Estimates, from a fitted model

For each compound: ML-estimated band gap [eV]; ML-estimated total thermal conductivity [W/(cm K)]; ML-estimated Debye temperature [K]; ML-estimated volume per atom [Å³/atom]; ML-estimated shear modulus [GPa]
Mg2Cd2Sn4BAs9 0.70, 0.0222, 248, 25.7, 26.3
RbLaS3 2.72, 0.0120, 223, 28.8, 16.9
Rb2SnBr0.21Cl5.79 4.20, 0.0081, 154, 29.0, 6.6
NaGeAsO4 4.45, 0.0208, 346, 14.12, 23.8
NiHgC4S4N4 2.86, 0.0206, 187, 19.34, 8.5
Eu0.97Be0.03O (Fm-3m, #225) 1.07, 0.0254, 346, 16.75, 57
Sr6Ta4ZnS17 1.74, 0.0074, 255, 22.8, 26.1
Mn0.3Cu2.7NO0.396 (Pm-3m, #221) 1.20, 0.0256, 299, 12.00, 40.3
Lu0.56Gd0.44VO4 3.64, 0.067, 396, 13.34, 51
Cs2Cd3Cl8 4.89, 0.0068, 164, 29.2, 9.5
Sc2Zn0.5Cd0.5S4 2.14, 0.0299, 336, 21.2, 30.6
SrPd0.1Cu0.9SF 2.79, 0.0156, 325, 16.97, 36.7
BaAg2SiS4 2.40, 0.0054, 223, 22.8, 18.7
Sb2Pd3S8 1.46, 0.0299, 199, 21.7, 14.4
In3.06Bi22.94S38 1.14, 0.0068, 194, 24.9, 19.8
Li0.2Ni0.8O 3.44, 0.136, 589, 8.89, 83
Nd6Ti3Se14 0.65, 0.0083, 255, 23.3, 35.2
Ba3Ce2Te15 0.62, 0.0154, 173, 34.3, 18.0
Sr2SiSb2 0.67, 0.0128, 229, 31.7, 23.9
TiO1.99S0.01 3.13, 0.072, 760, 10.70, 103
PbSbO(PO4) 3.91, 0.0147, 266, 15.07, 24.4
HO5TaZn2 3.91, 0.0276, 362, 11.13, 44.4
Na2Pd(IO3)6 2.04, 0.0128, 235, 15.03, 16.7
SnTe0.91Cl0.09 (Fm-3m, #225) 0.30, 0.0200, 193, 31.5, 20.2